Task: estimate the ML-r2SCAN result for PdAl (P4/mmm).
Answer: electrical resistivity at 300 K 6.6 uOhm cm

Q: What does ML-PBEsol give for Pt8Ir (I4/mmm)?
A: The electrical resistivity at 300 K is 11.7 uOhm cm.

Task: estimate the ML-r2SCAN result for SnCu2Ga3 (Immm).
Answer: electrical resistivity at 300 K 13.0 uOhm cm

Q: What does ML-r2SCAN give for Cu6Si2Ge2Mo3Pt8 (I4/mmm)?
A: The electrical resistivity at 300 K is 23.3 uOhm cm.